Properties predicted by machine learning for real and hypothetical materials:

With ML-r2SCAN, quasi-harmonic to first order, we obtain for monoclinic N5Sc4Zr (C2/m) a r²SCAN orientation-averaged coefficient of linear thermal expansion at 300 K of 7.2 ×10⁻⁶ K⁻¹.
With ML-r2SCAN+U, we obtain for monoclinic Lu2Mn8O24Sr5 (Pm) a predicted E_gap of 1.19 eV.
Calculations on monoclinic Be3K2O4 (P2/c) with ML-r²SCAN yield a heat of formation of -2.48 eV atom⁻¹.
Calculations on tetragonal Al2GeK2MgO12P2 (I41/acd) with ML-HSE yield a predicted E_gap of 6.27 eV.
With ML-r²SCAN, we obtain for MnAl2Sn (Cmcm) a modulus of rigidity (G) of 44.3 GPa.
Calculations on trigonal Gd2GeN2O2 (P-3m1) (for T = 300 K) with ML-r²SCAN yield a lattice thermal conductivity κ_l in the absence of isotopic disorder of 9.1 W/(m·K).
Calculations on the (1 0 5) tetragonal CoLa4Te2 surface (I4/mmm) with ML-r2SCAN+rVV10 yield a work function Φ of 2.82 eV.
Calculations on Ge(100) contacted by HfC with ML-r²SCAN yield a γ_int of 1.12 J/m2.